Approximate values: calculated results with some random noise added.

For a Mo3Ge/diamond (100) Schottky junction (remark: this method failed its lab check), the approximate r²SCAN with HSE06 band edges electron barrier is about 4.0 eV.
The table lists the approximate DFT-r2SCAN energy relative to the main interface site (in place of N, in the first atomic layer of In0.25Ga0.75N) for sulfur substituted for nitrogen at the interface of In0.25Ga0.75N grown on GaN(0001) (2.85 × 10¹⁴ atoms per square centimeter) as about 0.0 eV.
Approximate r²SCAN+rVV10 with HSE06 band edges puts the conduction offset (film less substrate) for hexagonal CaAgP (10-10) covered by trigonal ZrS2 (0001) at about 0.50 eV.
Checked the approximate r²SCAN+rVV10 work of separation for Na(110) on HfN(001) (rock salt structure) and got 0.83 J/m².
What does approximate r²SCAN (Ansatz, on VASP's structure) give for the segregation energy from the bulk of the S-doped a-Ni0.50Ge0.50/Ge contact (sample 3, dopant on Ge site 2 in the film, coordination 2 Ni + 3 Ge)? about -1.79 eV.
This section concerns Ag diffusing interstitially in monoclinic hafnium(IV) oxide (#14, doubly positive, unpaired electrons: 1), whose migration barrier (within the (1 0 0) plane) in approximate DFT-HSE06 is 3.14 eV.
